ML-r2SCAN gives C3H13CaO11P [P21] a shear modulus of elasticity of 16 GPa. ML-r2SCAN predicts that the AlP(110)/α-FeSi2 interface has a specific interface energy γi of 1.8 J m⁻². ML-r2SCAN predicts that a (211) slab of Ba4Pb2Ga3Nb3O18 [Imm2, orthorhombic] has a surface formation energy of 1.0 J m⁻². an ML model of a learned potential gives a-Te0.54Sb0.36Ge0.1 a mass density of 5.9 g/cm3.